ML estimates for real and hypothetical materials

ML-DFT (r2SCAN) run on Ta3GaSi (space group Pmc21) finished: free-carrier plasma frequency = 2.9 eV
ML-DFT (r2SCAN) run on Co2Sn13 (space group P-1) finished: free-carrier plasma frequency = 3.2 eV
ML-r²SCAN, from the Fermi surface run on CaMgNi (space group Pnma) finished: average plasma frequency = 3.9 eV
ML-DFT (r2SCAN) run on Sc5Mg4Mo (space group P4/mmm) finished: free-carrier plasma frequency = 3.2 eV
ML-DFT (r2SCAN) run on LiNiSn (space group Pmmn) finished: free-carrier plasma frequency = 5.0 eV
ML-DFT (r2SCAN) run on ZrPd5Si (space group P4/mmm) finished: free-carrier plasma frequency = 2.9 eV
ML-DFT (r2SCAN) run on Mo2Rh6Sn (space group C2/m) finished: free-carrier plasma frequency = 3.3 eV
ML-DFT (r2SCAN) run on Y3Rh2Ge4 (space group C2/m) finished: free-carrier plasma frequency = 3.0 eV
ML-DFT (r2SCAN) run on Sc6MgW2 (space group Immm) finished: free-carrier plasma frequency = 1.7 eV
ML-DFT (r2SCAN) run on Zr2FeN5 (space group Amm2) finished: free-carrier plasma frequency = 1.7 eV
ML-DFT (r2SCAN) run on Heusler Fe2VGe finished: free-carrier plasma frequency = 3.7 eV
ML-DFT (r2SCAN) run on V2Si (space group P63/mmc) finished: free-carrier plasma frequency = 2.4 eV
ML-DFT (r2SCAN) run on Pt9Si2Sb (space group P4/mmm) finished: free-carrier plasma frequency = 2.6 eV
ML-DFT (r2SCAN) run on Lu2Al3Si2 (space group C2/m) finished: free-carrier plasma frequency = 4.6 eV
ML-DFT (r2SCAN) run on YCo2Ga3 (space group Cmcm) finished: free-carrier plasma frequency = 2.5 eV
ML-DFT (r2SCAN) run on Hf3ZrC2 (space group R-3m) finished: intraband plasma energy at the r2SCAN level = 3.2 eV